Approximate values from a learned model for possibly hypothetical materials (not simulated directly)

ScMgPd₂ [Fm-3m]
functional: ML-r²SCAN
ωp: 6.54 eV

YbPdAl [Pnma]
functional: ML-r²SCAN
ωp: 3.23 eV

Sc₂AlZn₂Ga₆ [Pmmm]
functional: ML-r²SCAN
ωp: 5.80 eV

Lu₂Pt₃Ca₉ [Cmcm]
functional: ML-r²SCAN
ωp: 2.15 eV

ZrRhZn2 [F-43m]
functional: ML-r²SCAN
ωp: 4.38 eV

Pd3ZrAu2 [Ibam]
functional: ML-r²SCAN
ωp: 3.99 eV

Zr₂IrCu₃Ga₄ [P-4m2]
functional: ML-r²SCAN
ωp: 4.19 eV

Nb8C [P1]
functional: ML-r²SCAN
ωp: 3.80 eV